Properties predicted by machine learning for known or invented materials.

Cl4HgK2 (space group Fd-3m, no. 227); ML-r²SCAN; high-frequency dielectric constant ε∞ (r2SCAN): 2.66
Sr3SiO(010) [Pnma]/ZrO2(110) [Fm-3m] heterojunction, fit 2; ML-r2SCAN+rVV10 with HSE06 band edges; valence band step from the substrate to the film: 4.30 eV
BSbO4 (space group I-4), (100) surface; ML-r2SCAN+rVV10; VBM depth below vacuum: 8.82 eV
crystalline Ta3ZrN4/ZrO2; ML-r²SCAN (remark: a learned potential made the glass); W_sep (unrelaxed): 1.18 J/m^2
N3RuV4 (space group P6_3/mmc, no. 194), neutral vacancy on the nitrogen sublattice (v_N), N-rich; ML-r²SCAN; defect formation energy: 1.93 eV
Pd5Au4Si (space group C2/m), (101) surface; ML-r²SCAN; work function: 5.12 eV
Ca2InO6Ta (space group C2/m, no. 12); ML-r²SCAN; εs: 27.0
As2O8SrZn2 (space group R-3, no. 148); ML-r²SCAN (remark: without LO-TO splitting); highest-frequency Γ mode without LO–TO splitting: 885 cm-1
Cr4La4NdO6P2Ta2 (space group I4/mmm, no. 139); ML-PBEsol (remark: 4f levels left out); predicted energy band gap: 0.00 eV
tribarium tungstate (space group C2/m, no. 12); ML-r²SCAN; shear modulus μ: 26.0 GPa
Gd2Ti2O7(100) [Fd-3m]/BaCl2(100) [Pnma] heterojunction; ML-r2SCAN+rVV10 with HSE06 band edges (remark: 4f levels left out); valence band step from the substrate to the film: 0.40 eV
amorphous Bi74Nb26 oxide; ML-r2SCAN with HSE06's shift (remark: a learned potential made the glass; this method failed a lab check); predicted Tauc optical gap: 3.43 eV